Estimated by a model fitted to DFT

Task: estimate the ML-HSE06 result for N migration by the interstitial mechanism in Al2O3 (space group C2/m) (θ-phase, charge +3).
Answer: migration enthalpy 1.24 eV

Task: estimate the ML-predicted HSE06 result for a F atom occupying an O site next to Y on the Si site in α-quartz SiO2.
Answer: energy lowering upon pairing, F_O(+1) + Y_Si(0) → F_O–Y_Si(+1) 1.88 eV